Estimated by a model fitted to DFT

## zinc-blende ZnSe (F-43m), Li on Zn's site next to Si on Se's site
ML-estimated HSE06 results
binding energy (positive if they attract) (Fermi level at mid-gap): 0.09 eV

## zinc-blende AlAs, Sc on Al's site next to Zr on Al's site
surrogate HSE06 results
binding energy at E_F = the conduction band's bottom: 0.13 eV

## rock-salt MgO, C_O substitution paired with Cd at a Mg site
ML-estimated HSE06 results
energy gain upon C_O(-1) + Cd_Mg(0) → C_O–Cd_Mg(-1): 0.69 eV

## hafnon, HfSiO4, first-neighbour pair formed by a single La atom replacing Hf and Nb at a site normally held by Hf
ML-predicted HSE06 results
binding energy for La_Hf(-1) + Nb_Hf(0) → La_Hf–Nb_Hf(-1): 0.09 eV

## sapphire (Al2O3), complex of Na in place of one Al atom and a Ta_Al substitution
ML-HSE06 results
binding energy (attraction positive) for Na_Al(-1) + Ta_Al(+2) → Na_Al–Ta_Al(+1): 1.38 eV

## CaF2 (Fm-3m), C atom at an interstitial site beside a Ti_Ca substitution
ML-HSE06 results
charge-conserving binding energy for Ti_Ca(+2) + C_i(+2) → Ti_Ca–C_i(+4): -0.63 eV

## wurtzite AlN (P63mc), In on the Al sublattice in the first coordination shell of the Y-on-Al substitution
ML-estimated HSE06 results
binding energy (positive if they attract) (Fermi level at the valence band's top): -0.07 eV

## monoclinic ZrO2 (P21/c), Sn on Zr's site next to a vacancy of Zr
ML-predicted HSE06 results
pair binding energy (Sn_Zr(-2) + v_Zr(-4) → Sn_Zr–v_Zr(-6)): -0.85 eV